Q: What does ML-DFT-HSE06 give for Bi₄Be₃Sb₂ (R3̄m, no. 166)?
A: The predicted electronic band gap is 0.0 eV.

Q: What does ML-r2SCAN+U give for GdLu₃B₄O₁₂ (R32, no. 155)?
A: The shear modulus is 45 GPa.

Q: What does ML-r2SCAN with HSE06 band edges give for the LaSn₃/ZnSe (001) metal-semiconductor junction (remark: this method failed a lab check)?
A: The electron Schottky barrier is 0.6 eV.

Q: What does ML-r2SCAN+rVV10 with HSE06 band edges give for Fd-3m Si(111) on F-43m ScNiBi(110)?
A: The valence band lineup (Si measured from ScNiBi) is -0.5 eV.

Q: What does ML-r2SCAN+U give for RbRh3FeO6 (P-1)?
A: The hole eff. mass is 9 m_e.

Q: What does ML-r2SCAN+rVV10 give for NpLaCu₂Te₄ (P2/m, no. 10)?
A: The me* is 0.7 m_e.

Q: What does ML-r2SCAN+rVV10 with HSE06 band edges give for Cd (0001) on rock salt-type BaO (001)?
A: The electron Schottky barrier is 1.4 eV.

Task: estimate the ML-DFT-r2SCAN result for Na₂HfV₂O₈ (P3̄, no. 147).
Answer: predicted electronic band gap 3.8 eV

Task: estimate the ML-DFT-r2SCAN result for WMg₃Na₄O₈ (Cm, no. 8).
Answer: electronic contribution to the dielectric constant 3.3

Q: What does ML-r2SCAN+D3 give for glassy Ge₂₀Te₄₄Se₇S₂₉ (at.%) (remark: a learned potential made the glass)?
A: The predicted gap without tail states is 1.3 eV.

Task: estimate the ML-DFT-r2SCAN result for ZnPd₃Co₂ (P4/mmm, no. 123).
Answer: E_f -0.2 eV per atom

Task: estimate the ML-DFT-r2SCAN result for Sr4Li6Sn2P4O21 (P21/m).
Answer: isotope-pure κph at T = 300 K, averaged over directions (BTE, r2SCAN) 1.7 W m⁻¹ K⁻¹